Machine-learning estimates, not calculations

3C-SiC, vacancy-mediated Nb_C (V_C partner) carrying total charge 0 by ML-HSE06 -> hopping barrier for long-range diffusion 5.62 eV